Estimates for ideal, clean interfaces

{"formula": "iridium(001)/B-terminated scandium diboride (11−21) interface", "xc": "surrogate r²SCAN+rVV10", "remark": "this method has passed no lab check, and failed one on pairs that react", "W_sep [J/m²]": 5.89}
{"formula": "iron platinum (101) deposited on thulium(0001)", "xc": "surrogate r²SCAN+rVV10", "W_sep [J/m²]": 4}
{"formula": "cobalt aluminide (110)/tin monoxide (001) interface", "xc": "surrogate r²SCAN+rVV10", "remark": "this method failed a lab check: a work of adhesion's change between two substrates", "W_sep [J/m²]": 1.41}
{"formula": "niobium(110)/titanium monoboride (210) interface", "xc": "surrogate r²SCAN+rVV10", "remark": "this method has passed no lab check, and failed one on pairs that react", "W_sep [J/m²]": 4.37}
{"formula": "magnesium germanide (111) deposited on molybdenum trioxide (100)", "xc": "surrogate r²SCAN+rVV10", "W_sep [J/m²]": 1.34}
{"formula": "Pt3Si(10-1) deposited on Ca3Ti2O7(100)", "xc": "surrogate r²SCAN+rVV10", "remark": "this method failed a lab check: work of separation", "W_sep [J/m²]": 1.66}
{"formula": "zirconium(0001)/lithium carbonate (001) interface", "xc": "surrogate r²SCAN+rVV10", "remark": "this method failed a lab check: a work of adhesion's change between two substrates", "W_sep [J/m²]": 0.62}
{"formula": "LaGa2(0001) deposited on lithium bromide (110)", "xc": "surrogate r²SCAN+rVV10", "remark": "this method failed a lab check: work of separation", "W_sep [J/m²]": 0.78}
{"formula": "Nb3B2(100) deposited on AgScO2(01-12)", "xc": "surrogate r²SCAN+rVV10", "remark": "this method failed a lab check: work of separation", "W_sep [J/m²]": 3.04}
{"formula": "SmRh(111) deposited on GST(0001)", "xc": "surrogate r²SCAN+rVV10", "remark": "this method failed a lab check: work of separation", "W_sep [J/m²]": 2.11}
{"formula": "Ti2AlN(0001) deposited on praseodymium dihydride (111)", "xc": "surrogate r²SCAN+rVV10", "W_sep [J/m²]": 2.42}
{"formula": "Mo2GaC(0001) deposited on dimolybdenum carbide (010)", "xc": "surrogate r²SCAN+rVV10", "W_sep [J/m²]": 5.18}
{"formula": "lead tetrafluoride (001) deposited on lithium iodide (100)", "xc": "surrogate r²SCAN+rVV10", "W_sep [J/m²]": 0.75}
{"formula": "nickel monoboride (110) deposited on iron platinum (001)", "xc": "surrogate r²SCAN+rVV10", "W_sep [J/m²]": 4.87}
{"formula": "palladium monosilicide (011) deposited on chromium monoboride (010)", "xc": "surrogate r²SCAN+rVV10", "W_sep [J/m²]": 3.46}
{"formula": "Im-3m Li(100) on Pm-3m HfRu(110)", "xc": "surrogate r²SCAN+rVV10", "W_sep [J/m²]": 2.11}
{"formula": "Im-3m Mo(110) on Im-3m V(110)", "xc": "surrogate r²SCAN+rVV10", "W_sep [J/m²]": 5.62}
{"formula": "P4/nmm SnO(001) on Pm-3m TlBr(110)", "xc": "surrogate r²SCAN+rVV10", "W_sep [J/m²]": 0.34}
{"formula": "chromium aluminum carbide (0001) deposited on magnesium titanate (01-12)", "xc": "surrogate r²SCAN+rVV10", "remark": "this method failed a lab check: work of separation", "W_sep [J/m²]": 2.23}
{"formula": "V3Sb(100) deposited on niobium diselenide (0001)", "xc": "surrogate r²SCAN+rVV10", "W_sep [J/m²]": 2.03}
{"formula": "silver hexafluoroantimonate (100) deposited on SiC2N4(100)", "xc": "surrogate r²SCAN+rVV10", "W_sep [J/m²]": 0.82}
{"formula": "SrSn(001) deposited on Ta2GaC(0001)", "xc": "surrogate r²SCAN+rVV10", "W_sep [J/m²]": 2.12}
{"formula": "CuAl(001) deposited on magnesium aluminate (110)", "xc": "surrogate r²SCAN+rVV10", "remark": "this method failed a lab check: work of separation", "W_sep [J/m²]": 1.64}
{"formula": "MgAu(110) deposited on thorium monotelluride (110)", "xc": "surrogate r²SCAN+rVV10", "W_sep [J/m²]": 1.48}